Estimates for ideal, clean interfaces

When NbP(103)/Ca2Si(100) is calculated with estimated r²SCAN+rVV10 (remark: this method failed a lab check: work of separation), the work of separation is 1.4 J m-2.
When V8N(110)/cubic GaN(110) is calculated with estimated r²SCAN+rVV10 (remark: this method failed a lab check: work of separation), the work of separation is 3.29 J m-2.